Estimated by a model fitted to DFT

3C-carborundum, diffusion of interstitial Sc, q = +1 by ML-estimated r2SCAN -> migration barrier 2.02 eV